Estimates from a network trained on simulations for materials that may not exist (not simulated directly).

Calculations on In3Zn3Ge2SbO14 (space group P321) with ML-r²SCAN yield a band gap pressure coefficient of 28 meV/GPa.